Surrogate-model predictions

- quartz-type GeO2, P at a site normally held by Ge and Cl on the O sublattice side by side: surrogate HSE06 (remark: shallow levels aren't counted) transition level above valence band (+2/+1) 3.88 eV
- cubic BN, Hf on B's site next to O on N's site: ML-predicted HSE06 (remark: shallow levels aren't counted) transition level above valence band (+1/0) 3.76 eV
- wurtzite GaN, Cd atom occupying a Ga site next to a Nb_Ga substitution: estimated HSE06 (remark: shallow levels aren't counted) +1/0 level, VBM-referenced 2.54 eV
- diamond-cubic Ge (Fd-3m), interstitial Ni atom and a single Mg atom replacing Ge side by side: surrogate HSE06 (remark: shallow levels aren't counted) transition level above valence band (0/-1) 0.03 eV
- α-quartz SiO2, substitutional C on the O sublattice paired with a C interstitial: ML-HSE06 (remark: shallow levels aren't counted) E(0/-1) − E_VBM 5.88 eV
- rutile TiO2, C_O-Fe_Ti pair: estimated HSE06 (remark: shallow levels aren't counted) transition level for 0/-2 relative to the VBM 2.79 eV
- 2H-WS2, interstitial Co immediately neighbouring a vacancy left by a missing W atom: estimated HSE06 (remark: shallow levels aren't counted) transition level above valence band (-1/-2) 0.96 eV
- fluorite CaF2, single Ca vacancy paired with a single Ge atom replacing Ca at nearest-neighbour distance: ML-estimated HSE06 (remark: shallow levels aren't counted) transition level above valence band (0/-2) 5.54 eV
- zincite (ZnO), Ca substituting for Zn with Cu occupying one Zn site as its nearest neighbour: estimated HSE06 (remark: shallow levels aren't counted) (+1/0) level measured from the valence band maximum 0.2 eV
- α-Al2O3, nearest-neighbour pair of one Si atom in place of a host Al atom and the Fe-on-Al substitution: ML-estimated HSE06 (remark: shallow levels aren't counted) transition level above valence band (+3/+2) 0.06 eV
- cubic BAs (F-43m), substitutional N on the As site paired with substitutional Hf on the B site at nearest-neighbour distance: ML-estimated HSE06 (remark: shallow levels aren't counted) ε(+1/0) referenced to the valence band edge 0.99 eV
- 2H-WSe2, Mn interstitial immediately neighbouring one Be atom in place of a host W atom: ML-HSE06 (remark: shallow levels aren't counted) 0/-1 charge-state transition energy above the VBM 0.99 eV